Estimated by a model fitted to DFT

compound; space group; case; theory; result
silicon; -; boron substituting for silicon next to a N_i interstitial; ML-HSE06; binding energy for E_F pinned at the valence band's top 1.24 eV
monoclinic ZrO2; -; Nb occupying one Zr site with substitutional Mn on the Zr site as its nearest neighbour; ML-predicted HSE06; binding energy associated with Mn_Zr(-1) + Nb_Zr(+1) → Mn_Zr–Nb_Zr(0) 0.33 eV
HfO2; Pca21; substitutional Na on the Hf sublattice beside B on the Hf site; estimated HSE06; binding energy (positive if they attract) (B_Hf(-1) + Na_Hf(-1) → B_Hf–Na_Hf(-2)) 1.39 eV
β-Si3N4; -; complex of substitutional Mg on the Si sublattice and Re in place of one Si atom; estimated HSE06; pair binding energy for a Fermi level at the conduction band's bottom -1.74 eV
BN; F-43m; Hf_B-Ni_i pair; surrogate HSE06; binding energy associated with Hf_B(-1) + Ni_i(0) → Hf_B–Ni_i(-1) 2.63 eV
4H-SiC; -; substitutional vanadium on the Si site next to the Li interstitial; estimated HSE06; Eb ((vanadium(Si)-Li(i))^0 from vanadium(Si)^1- + Li(i)^1+, positive if bound) 1.12 eV
rutile GeO2; P42/mnm; Cl on O's site next to Si on Ge's site; ML-HSE06; neutral binding energy -0.03 eV
bixbyite In2O3; -; Sn atom occupying an In site beside As in place of one In atom; estimated HSE06; binding energy (positive if they attract) (As_In(0) + Sn_In(+1) → As_In–Sn_In(+1)) 0.08 eV
beta-Ga2O3; C2/m; nearest-neighbour pair of C at a site normally held by O and one Cu atom in an interstitial position; ML-estimated HSE06; binding energy (positive if they attract) (C_O(+4) + Cu_i(+1) → C_O–Cu_i(+5)) -0.91 eV